At the ML model of a learned potential level, amorphous 31.6Al₂O₃–51.3GeO₂–9.2MgO–7.9TiO₂ (mol%) shows a dens. of 3.33 g/cm³. At the ML-r2SCAN meta-GGA level, BeAg₂GeTe₄ (I4̄2m) shows a formation energy of -0.15 eV/atom.